ML estimates for known or invented materials (not first-principles results).

ML-r²SCAN run on Ru2Ir13Cu4Mn2 (space group #2) finished: bulk resistivity times mean free path along the axis where the product is largest = 22.6 ×10⁻¹⁶ Ω m²
ML-r²SCAN run on Hf6RhSb2 (space group P-62m) finished: bulk resistivity times mean free path along the axis where the product is largest = 62 ×10⁻¹⁶ Ω m²
ML-r²SCAN run on NiSrGe (space group #62) finished: bulk resistivity times mean free path along the axis where the product is largest = 44.8 ×10⁻¹⁶ Ω m²
ML-r²SCAN run on Sn4NiIr3Sr2 (space group #115) finished: bulk resistivity times mean free path along the axis where the product is largest = 43.3 ×10⁻¹⁶ Ω m²
ML-r²SCAN run on Hf3Mn3Co3Ge3Pd5 (space group #189) finished: bulk resistivity times mean free path along the axis where the product is largest = 40.1 ×10⁻¹⁶ Ω m²
ML-r²SCAN run on U2BSb3Te3Ru9 (space group #47) finished: bulk resistivity times mean free path along the axis where the product is largest = 97 ×10⁻¹⁶ Ω m²
ML-r²SCAN run on Ni5Cu10Ga4Al8Sr6 (space group #12) finished: bulk resistivity times mean free path along the axis where the product is largest = 35.1 ×10⁻¹⁶ Ω m²
ML-r²SCAN run on Au6Y9Ca5 (space group #194) finished: bulk resistivity times mean free path along the axis where the product is largest = 55 ×10⁻¹⁶ Ω m²
ML-r²SCAN run on Nb3Pt2 (space group #166) finished: bulk resistivity times mean free path along the axis where the product is largest = 17.3 ×10⁻¹⁶ Ω m²
ML-r²SCAN run on SnCuSr (space group #129) finished: bulk resistivity times mean free path along the axis where the product is largest = 41.7 ×10⁻¹⁶ Ω m²
ML-r²SCAN run on Nb8O9N7 (space group #1) finished: bulk resistivity times mean free path along the axis where the product is largest = 185 ×10⁻¹⁶ Ω m²
ML-r²SCAN run on Au4BGeBi2 (space group #8) finished: bulk resistivity times mean free path along the axis where the product is largest = 24.4 ×10⁻¹⁶ Ω m²
ML-r²SCAN run on Rh6Pt3Fe10Ga13Mn10 (space group #156) finished: bulk resistivity times mean free path along the axis where the product is largest = 28.4 ×10⁻¹⁶ Ω m²
ML-r²SCAN run on GaPdMg3 (space group #1) finished: bulk resistivity times mean free path along the axis where the product is largest = 23.9 ×10⁻¹⁶ Ω m²
ML-r²SCAN run on Ti3InN2 (space group P63/mmc) finished: bulk resistivity times mean free path along the axis where the product is largest = 22.9 ×10⁻¹⁶ Ω m²
ML-r²SCAN run on Ni4In9Zn9La2 (space group #123) finished: bulk resistivity times mean free path along the axis where the product is largest = 43.1 ×10⁻¹⁶ Ω m²
ML-r²SCAN+rVV10 run on Bi3Rh3La (space group #176) finished: bulk resistivity times mean free path along the axis where the product is largest = 34.0 ×10⁻¹⁶ Ω m²
ML-r²SCAN run on GaZnDy (space group #194) finished: bulk resistivity times mean free path along the axis where the product is largest = 28.7 ×10⁻¹⁶ Ω m²
ML-r²SCAN run on Zr15Co4Si2Bi3 (space group #2) finished: bulk resistivity times mean free path along the axis where the product is largest = 49.7 ×10⁻¹⁶ Ω m²
ML-r²SCAN run on SnMg2BaGe (space group #107) finished: bulk resistivity times mean free path along the axis where the product is largest = 73 ×10⁻¹⁶ Ω m²
ML-r²SCAN run on Ni3Pb2 (space group Pmma) finished: bulk resistivity times mean free path along the axis where the product is largest = 24.0 ×10⁻¹⁶ Ω m²
ML-r²SCAN run on Ir2Zr3Y (space group #26) finished: bulk resistivity times mean free path along the axis where the product is largest = 28.0 ×10⁻¹⁶ Ω m²
ML-r²SCAN run on NpN (space group R-3m) finished: bulk resistivity times mean free path along the axis where the product is largest = 23.4 ×10⁻¹⁶ Ω m²
ML-r²SCAN run on Ta6FeAu5 (space group P31m) finished: bulk resistivity times mean free path along the axis where the product is largest = 27.2 ×10⁻¹⁶ Ω m²
ML-r²SCAN run on SnPuCo2 (space group #194) finished: bulk resistivity times mean free path along the axis where the product is largest = 28.5 ×10⁻¹⁶ Ω m²
ML-r²SCAN run on RhLa2Sr (space group #166) finished: bulk resistivity times mean free path along the axis where the product is largest = 30.5 ×10⁻¹⁶ Ω m²
ML-r²SCAN run on ZnRuSb2 (space group #164) finished: bulk resistivity times mean free path along the axis where the product is largest = 20.5 ×10⁻¹⁶ Ω m²
ML-r²SCAN run on ZnU6W (space group #123) finished: bulk resistivity times mean free path along the axis where the product is largest = 16.7 ×10⁻¹⁶ Ω m²
ML-r²SCAN+rVV10 run on SnSrCa2N (space group #123) finished: bulk resistivity times mean free path along the axis where the product is largest = 29.1 ×10⁻¹⁶ Ω m²
ML-r²SCAN run on Pt5Mn (space group #65) finished: bulk resistivity times mean free path along the axis where the product is largest = 11.4 ×10⁻¹⁶ Ω m²
ML-r²SCAN run on FeZrN4 (space group #55) finished: bulk resistivity times mean free path along the axis where the product is largest = 97 ×10⁻¹⁶ Ω m²
ML-r²SCAN run on GaPdSm (space group #62) finished: bulk resistivity times mean free path along the axis where the product is largest = 23.1 ×10⁻¹⁶ Ω m²